A fitted model's guesses for materials that may not exist.

Compound & Symmetry & System & Theory & Remark & Trap level E$_t$ − E$_v$ (1+/0) [eV] \\
\hline
HgMg$_2$Se$_2$S & Cmc2$_1$ & Ni atom occupying a Mg lattice site & ML-HSE & further charges may be stable & 0.22 \\
WMoS4 & P-6m2 & interstitial H & ML-HSE & further charges may be stable & 0.96 \\
TiBa$_4$SiO$_8$ & P$\bar{1}$ & Dy atom occupying a Ba lattice site & ML-r2SCAN with HSE06 band edges & further charges may be stable; 4f levels left out & 4.48 \\
La6MoO12 & R-3 & Ca on La's site & ML-r2SCAN with HSE06 band edges & further charges may be stable & 0.95 \\
ZnGeO3 & R-3 & N on O's site & ML-r2SCAN with HSE06 band edges & further charges may be stable & 1.16 \\
ordered Zn$_{0.5}$Cd$_{0.5}$S & Pna2$_1$ & Al atom occupying a Zn lattice site & ML-r2SCAN+rVV10 with HSE06 band edges & further charges may be stable & 2.67 \\
calcium oxide & Fm$\bar{3}$m & Li atom occupying a Ca lattice site & ML-DD-RSH-CAM & further charges may be stable & 0.97 \\
titanite-type AlCaSiO$_4$F & - & Sm atom occupying a Ca lattice site & ML-r2SCAN with HSE06 band edges & further charges may be stable; 4f levels left out & 6.42 \\
calcium pyrophosphate & P$\bar{1}$ & O vacancy defect & ML-DD-RSH-CAM & further charges may be stable & 4.54 \\
In24GaAl7P32 & P-43m & P on Al's site & ML-DD-RSH-CAM & further charges may be stable & 1.33 \\
Ta4Co5H5 & I-4 & As on H's site & ML-r2SCAN with HSE06 band edges & further charges may be stable & 1.05 \\
BaMgBiF (barium magnesium bismuth fluoride) & P4/nmm & Y atom occupying a Ba lattice site & ML-r2SCAN+rVV10 with HSE06 band edges & further charges may be stable & 1.43 \\
C$_8$H$_{10}$Cl$_2$O$_4$Pb$_2$ & P2$_1$/c & Rb atom occupying a H lattice site & ML-HSE & further charges may be stable & 1.19 \\
VIn$_{15}$Ni$_7$O$_{38}$ (vanadium indium nickel oxide) & P2$_1$ & Cl atom occupying an O lattice site & ML-r2SCAN with HSE06 band edges & further charges may be stable & 1.52 \\
Gd16Bi15SbO48 & R3 & interstitial O & ML-r2SCAN with HSE06 band edges & further charges may be stable & 0.58 \\
Zn3BaSe4 & P-43m & Se on Zn's site & ML-HSE & further charges may be stable & 0.51 \\
CdSiAsP & Cc & Tb atom occupying a Cd lattice site & ML-r2SCAN with HSE06 band edges & further charges may be stable; 4f levels left out & 1.71 \\
ordered MoSe$_{0.5}$S$_{1.5}$ & P3m1 & Ni atom occupying a Mo lattice site & ML-HSE & further charges may be stable & 0.11 \\
Cs$_2$KNpO$_5$ (cesium potassium neptunium oxide) & C2/m & F atom occupying an O lattice site & ML-r2SCAN with HSE06 band edges & further charges may be stable & 1.76 \\
InAgGeTe$_4$ & I$\bar{4}$ & Sn atom occupying an In lattice site & ML-HSE & further charges may be stable & 0.92 \\
Ca$_4$NH$_5$ & P$\bar{3}$m1 & antisite N on the Ca sublattice & ML-HSE & further charges may be stable & 1.20 \\
Na$_8$N$_2$O & I4$_1$md & O vacancy defect & ML-r2SCAN with HSE06 band edges & further charges may be stable & 1.31 \\
Ca$_2$LaNbO$_6$ (calcium lanthanum niobium oxide) & Pc & Te atom occupying a Nb lattice site & ML-HSE & further charges may be stable & 3.66 \\
YAB & R32 & Zr atom occupying an Y lattice site & ML-r2SCAN with HSE06 band edges & further charges may be stable & 4.70 \\
ZnSnP$_{14}$ (zinc tin phosphide) & Pnma & C atom occupying a P lattice site & ML-r2SCAN with HSE06 band edges & further charges may be stable & 0.14 \\
Sr7GeN6 & Pbcn & C on N's site & ML-HSE & further charges may be stable & 0.70 \\
La$_{25}$GaO$_{39}$ (lanthanum gallium oxide) & P1 & antisite La on the Ga sublattice & ML-r2SCAN with HSE06 band edges & further charges may be stable & 0.98 \\
strontium selenide & Fm$\bar{3}$m & As atom occupying a Se lattice site & ML-HSE & further charges may be stable & 0.39 \\
CsK$_2$HoP$_2$O$_8$ & P$\bar{3}$m1 & Ba atom occupying a Cs lattice site & ML-r2SCAN with HSE06 band edges & further charges may be stable; 4f levels left out & 5.67 \\
Mg$_3$SrSiN$_4$ & I4$_1$/a & antisite Sr on the Mg sublattice & ML-r2SCAN with HSE06 band edges & further charges may be stable & 0.55 \\
SrIrF6 & P-1 & Pr on Sr's site & ML-HSE & further charges may be stable; 4f levels left out & 2.22 \\
Cu2CdSiTeSe3 & Cm & Cr on Cu's site & ML-DD-RSH-CAM & further charges may be stable & 1.15 \\